Estimates, from a fitted model

Columns: ML-estimated photoelectric work function [electron volts]; ML-estimated mean atomic volume [Å³]; ML-estimated Debye θ [kelvins]; ML-estimated heat of formation [eV per atom]
ErSi1.5364Ge0.1336: 4.08 18.96 380 -0.67
Se0.55WS1.45: 5.07 18.42 260 -0.83
CuWS4: 5.55 21.0 220 -0.46
Cs2SeI6: 5.05 42.6 100 -0.77
CoMnO2: 4.74 10.57 470 -1.67
GaLuO3: 4.19 11.96 460 -3.11
cubic Eu0.8Pr0.2 (space group Fm-3m, #225): 2.62 45.3 120 -0.08
GeO: 5.52 15.04 380 -1.41
Rb3FeO3: 3.03 20.3 230 -1.64
Si4MnBi2: 4.33 22.0 240 0.03
Ta2C0.9016Pd0.0184: 3.89 13.84 410 -0.65
IrB6: 5.33 7.87 670 -0.12
ScAsSe3: 5.29 24.2 220 -0.99
HgK2S2: 3.84 30.3 170 -0.98
CuGaS1.6Se0.4: 5.30 19.31 330 -0.70
EuBaGe: 2.15 34.7 170 -0.73
PdCuO2: 5.74 11.42 340 -0.74
MgGa4: 4.10 18.97 260 -0.09
La0.77Sr0.23B6: 2.53 10.32 770 -0.50
TlBi0.2Sb0.8Te2: 4.77 32.9 160 -0.23
Se0.2Hg0.8: 4.59 26.1 95 -0.06